Rough figures, taken from calculations and perturbed at random.

Evaluating the Ev(CdZnTe2) - Ev(GaP) for P-4m2 CdZnTe2(100) [zincblende (110)] on F-43m GaP(110) with approximate r²SCAN+rVV10 with HSE06 band edges gives 0.13 eV.
Applied to the Cl(S)-F(S) associate in 2H-molybdenum disulfide, approximate HSE06 gives the E_bind (neutral defects, isolated defects minus complex) as 0.30 eV.
We consider the Mn(Ga)-Ga(i) associate in GaN (gallium nitride) (remark: Mn_Ga–Ga_i(+2) has rearranged away from the named sites), for which the approximate r2SCAN E_bind (Mn(Ga)⁻¹ + Ga(i)⁺³ ⇌ (Mn(Ga)–Ga(i))⁺², isolated defects minus complex) is about 3.53 eV.
The 3D migration barrier obtained with approximate r2SCAN for interstitial gold (Au(i)) diffusion in AlAs (aluminum arsenide) (singly positive) is about 0.02 eV.
According to approximate r2SCAN, the ΔE_seg (deepest site) for Br in Pt at 500 K equals about -1.47 eV.
Evaluating the Schottky barrier height for holes for Pm-3m SmRh(110) on P4/nmm SrHCl(001) (remark: this method failed a lab check: a barrier's change between two metals on one substrate; 4f levels left out) with approximate r²SCAN+rVV10 with HSE06 band edges gives 3.68 eV.
Question: For the F(O)-W(Hf) associate in monoclinic HfZrO4 (HZO) (No. 7, ordered mixed crystal), what is the (+1/0) defect level above the top of the valence band in approximate PBE0? Answer: 5.18 eV.
Our approximate r²SCAN with HSE06 band edges estimate of the Schottky barrier height for holes for the GaN(0001)/HfRu interface (remark: this method failed its lab check) is about 2.84 eV.
Our approximate HSE06 with spin–orbit coupling estimate of the Ec(InAs) - Ec(In0.8125Al0.1875As) for an InxAl1−xAs (x = 0.8125)/InAs heterostructure on a (001) InAs substrate is -0.49 eV.
Property: ΔEm ([0 1 0] direction); system: N migration by the vacancy mechanism in HfO2 (P21/c, monoclinic, on O's site, paired with a vacancy of O, charge -1); approximate HSE06 value: 3.83 eV.
Note that the approximate r2SCAN upper bound on the 3D migration barrier for Pt migration by the interstitial mechanism in SnO (P4/nmm, tetragonal, charge 0) is about 2.52 eV.
The approximate HSE06 result for the energy difference ΔE (Ge site in the bulk-like region of Si0.5Ge0.5 minus main interfacial site) of the Si0.5Ge0.5/Ge(001) heterojunction with an interfacial Ge or Si atom replaced by S (at a coverage of 1.55 × 10¹⁴ atoms cm⁻²) (remark: the alloy is an ordered stand-in) is about -0.07 eV.
The table lists the approximate r2SCAN E_bind (N(O)⁻¹ + Si(Hf)⁻² ⇌ (N(O)–Si(Hf))⁻³, isolated defects minus complex) for the N(O)-Si(Hf) associate in ferroelectric orthorhombic hafnium oxide (remark: some electrons of N_O–Si_Hf(-3) may be the host's own) as -0.2 eV.
Using approximate HSE06, we find that the E_bind (neutral defects, isolated defects minus complex) for the W(Mo)-V(S) associate in molybdenite (molybdenum disulfide) (No. 194) is about -0.1 eV.
For a system consisting of Na_i at the GaAs/Ge(110) heterointerface (at a coverage of 1.46 × 10¹⁴ atoms cm⁻²), the approximate r2SCAN E_seg (from bulk Ge) is -0.13 eV.
With exchange and correlation described by approximate r²SCAN+rVV10 with HSE06 band edges, the Ec(CaTiO3) - Ec(SrMnO3) for CaTiO3(010) on a SrMnO3(100) substrate is about 1.88 eV.
